{"formula": "trigonal Pd5C3Bi", "sg": "P-3m1, No. 164", "xc": "ML-PBEsol + spin-orbit coupling", "bulk resistivity at room temperature [μΩ·cm]": 27.1}
{"formula": "monoclinic Ba3RhCu", "sg": "P2_1/m, No. 11", "xc": "ML-DFT (PBEsol)", "bulk resistivity at room temperature [μΩ·cm]": 93}
{"formula": "tetragonal Na4Au3Ga", "sg": "I4/mcm, No. 140", "xc": "ML-DFT (PBEsol)", "bulk resistivity at room temperature [μΩ·cm]": 39.6}
{"formula": "cubic Tm4Ir7Bi6", "sg": "Im-3m, No. 229", "xc": "ML-r2SCAN meta-GGA", "bulk resistivity at room temperature [μΩ·cm]": 105}
{"formula": "monoclinic Nb2PdS6", "sg": "C2/m, No. 12", "xc": "ML-PBEsol + spin-orbit coupling", "bulk resistivity at room temperature [μΩ·cm]": 80}
{"formula": "orthorhombic Mg2CdGeB2", "sg": "Cmm2, No. 35", "xc": "ML-r2SCAN meta-GGA", "bulk resistivity at room temperature [μΩ·cm]": 14.0}
{"formula": "cubic BaPtAl", "sg": "P2_13, No. 198", "xc": "ML-r2SCAN meta-GGA", "bulk resistivity at room temperature [μΩ·cm]": 49}
{"formula": "Ni3Ge", "sg": "Pm-3m", "xc": "ML-r2SCAN meta-GGA", "bulk resistivity at room temperature [μΩ·cm]": 38.6}
{"formula": "tetragonal Zr3Sb", "sg": "I-4, No. 82", "xc": "ML-DFT (PBEsol)", "bulk resistivity at room temperature [μΩ·cm]": 228}
{"formula": "LiY5Al3Rh3", "sg": "F-43m", "xc": "ML-r2SCAN meta-GGA", "bulk resistivity at room temperature [μΩ·cm]": 137}
{"formula": "hexagonal Sm2NiP2", "sg": "P6_3/mmc, No. 194", "xc": "ML-r2SCAN meta-GGA", "bulk resistivity at room temperature [μΩ·cm]": 49}
{"formula": "tetragonal La2MgCu", "sg": "P4/mmm, No. 123", "xc": "ML-r2SCAN meta-GGA", "bulk resistivity at room temperature [μΩ·cm]": 58}